Machine-learning estimates, not calculations

formula & method & remark & work of separation [J/m²] \\
\hline
Sr(111) on Al2O3(100) (β-gallia structure) & ML-estimated r²SCAN+rVV10 & this method failed a lab check: a work of adhesion's change between two substrates & 0.42 \\
TaP(001) (I4_1md)/C(110) (Fd-3m) junction & ML-estimated r²SCAN+rVV10 & this method failed a lab check: work of separation & 5.99 \\
P4/mcc NbTe4(100) on P63/mmc Zr2N2S(0001) & ML-estimated r²SCAN+rVV10 & this method failed a lab check: work of separation & 0.49 \\
Hf2S(10-12) (P6_3/mmc)/Zn(0001) (P6_3/mmc) junction & ML-estimated r²SCAN+rVV10 & - & 2.64 \\
Fm-3m TbAs(100) on P63/mcm Zr5Ge3(10-10) & ML-estimated r²SCAN+rVV10 & - & 2.3 \\
V3B4(001) (Immm)/CdBr2(0001) (P6_3mc) [4H polytype] junction & ML-estimated r²SCAN+rVV10 & this method failed a lab check: work of separation & 1 \\
TiSi2(001) (Cmcm)/VB2(10-11) (P6/mmm) junction & ML-estimated r²SCAN+rVV10 & - & 2.75 \\
Pm-3m Pd3Sn(111) on Im-3m Cr(111) & ML-estimated r²SCAN+rVV10 & - & 3.36 \\
Zr2Se(100) (Pnnm)/Cu2SiS3(010) (Cc) junction & ML-estimated r²SCAN+rVV10 & this method failed a lab check: work of separation & 1.74 \\
Cu(110) (Fm-3m)/Ti2GaC(10-10) (P6_3/mmc) junction & ML-estimated r²SCAN+rVV10 & - & 2.04 \\
P-6m2 MoC(11-20) on P-62m Pd2Ge(11-21) & ML-estimated r²SCAN+rVV10 & - & 3.25 \\
PmPo(100) (Fm-3m)/InSb(110) (F-43m) junction & ML-estimated r²SCAN+rVV10 & this method failed a lab check: work of separation & 0.91 \\
BaAl2Te4(100) (P4/nbm)/CuInSe2(101) (I-42d) junction & ML-estimated r²SCAN+rVV10 & - & 0.23 \\
Pt3Si(10-1) (C2/m)/LaBi(100) (Fm-3m) junction & ML-estimated r²SCAN+rVV10 & - & 2.1 \\
Fe(110) on LiTaO3(10−10) (lithium niobate structure) & ML-estimated r²SCAN+rVV10 & this method failed a lab check: a work of adhesion's change between two substrates & 1.51 \\
CoSb3(110) (Im-3)/AgInTe2(110) (I-42d) junction & ML-estimated r²SCAN+rVV10 & - & 0.95 \\